Estimated by a model fitted to DFT

surrogate r2SCAN+rVV10 gives I4/mmm Pt2Si(112) on P-4m2 Si3Ge(110) [diamond structure (100)] (remark: this method failed a lab check: work of separation) a work of separation of 2.56 J/m². surrogate r2SCAN+rVV10 predicts that the In(101)/B-terminated YB2(0001) (aluminium diboride type) interface (remark: this method has passed no lab check, and failed one on pairs that react) has a work of separation of 2.43 J/m². surrogate r2SCAN+rVV10 gives cubic Pt(111) on cubic VN(100) a work of separation of 2.61 J/m². surrogate r2SCAN+rVV10 gives tetragonal Rb2HgO2(110) on orthorhombic BiGaO3(001) a work of separation of 0.63 J/m². surrogate r2SCAN+rVV10 gives Im-3m Ta(111) on Fd-3m ScNi2(111) a work of separation of 5.53 J/m². surrogate r2SCAN+rVV10 gives hexagonal Pt2Si3(0001) on trigonal CaSb2O6(10-11) (remark: this method failed a lab check: work of separation) a work of separation of 2.25 J/m². surrogate r2SCAN+rVV10 gives orthorhombic Cu2CdGeS4(010) on orthorhombic CsCuO(010) a work of separation of 0.4 J/m². surrogate r2SCAN+rVV10 predicts that hexagonal Cr2AlC(0001) on rhombohedral RbSmS2(10-14) (remark: this method failed a lab check: work of separation) has a work of separation of 1.89 J/m². surrogate r2SCAN+rVV10 predicts that cubic TiW(100) [bcc (100)] on hexagonal Ti(0001) has a work of separation of 4.2 J/m². surrogate r2SCAN+rVV10 predicts that P-3m1 SnSe2(0001) on P-1 HfZrO4(101) [baddeleyite (-101)] has a work of separation of 0.44 J/m². surrogate r2SCAN+rVV10 gives Fm-3m NaI(100) on Fm-3m LaP(100) a work of separation of 0.29 J/m². surrogate r2SCAN+rVV10 predicts that cubic LuRh2(110) on rhombohedral LiPb(10-11) has a work of separation of 2.58 J/m².